Learned estimates of DFT results for real and hypothetical materials (not simulated directly).

* interface of SrGeO3 with YScO3, coherently strained to (001)-oriented SrTiO3: an ML model of a dielectric-dependent hybrid + spin-orbit coupling (remark: this method failed a lab check) hole barrier from the first layer into the second -0.02 eV
* molybdenum (Mo), dilute Al impurity: ML-DFT (r2SCAN) heat of solution from its element -0.65 eV